Zn4TeSe3 (space group Pmm2) / ML-GW (G0W0 from HSE06) / predicted energy gap 2.50 eV
HfMn$_4$S$_8$ (hafnium manganese sulfide) (space group F$\bar{4}$3m, no. 216) / ML-HSE06 / predicted energy gap 0.00 eV
ordered Ba$_{0.6}$Ca$_{0.4}$AgAsSe$_3$ (space group P2$_1$/c, no. 14) / ML-HSE06 / predicted energy gap 1.94 eV
MnCrTh$_2$S$_6$ (manganese chromium thorium sulfide) (space group P2$_1$/c, no. 14) / ML-evGW0 / predicted energy gap 1.73 eV
BaSrYAlO$_5$ (space group P4/nmm, no. 129) / ML-HSE06 / predicted energy gap 4.76 eV
Na$_4$CeNp$_3$S$_8$ (sodium cerium neptunium sulfide) (space group R$\bar{3}$m, no. 166) / ML-HSE06 / predicted energy gap 1.51 eV
Ca$_3$Te$_2$S (space group C2/c, no. 15) / ML-HSE06 / predicted energy gap 2.41 eV
BaAu$_2$SiSe$_4$ (space group I222, no. 23) / ML-HSE06 / predicted energy gap 1.33 eV
Sr$_2$MgAlO$_4$Cl (space group Fmmm, no. 69) / ML-HSE06 / predicted energy gap 5.83 eV
Na$_2$Tb$_2$Zr$_3$Sc$_2$In$_2$S$_{16}$ (space group P$\bar{1}$, no. 2) / ML-HSE06 (remark: 4f levels left out) / predicted energy gap 2.38 eV
Hg$_3$GeTe$_2$F$_6$ (space group P$\bar{3}$m1, no. 164) / ML-HSE06 / predicted energy gap 3.59 eV
Ca$_2$S$_3$O$_8$ (space group Cm, no. 8) / ML-HSE06 / predicted energy gap 5.36 eV
PaI$_4$ (protactinium iodide) (space group C2/c, no. 15) / ML-HSE06 / predicted energy gap 2.56 eV
monoclinic Ce1 Cl2 I4 K2 (space group No. 12) / ML-HSE06 / predicted energy gap 1.79 eV
SrMnNi$_2$AsAu$_5$ (space group Cmmm, no. 65) / ML-HSE06 / predicted energy gap 0.00 eV
Tl$_2$Ti$_2$O$_5$ (thallium titanium oxide) (space group C2/m, no. 12) / an ML model of an optimally tuned hybrid with spin-orbit coupling / predicted energy gap 3.66 eV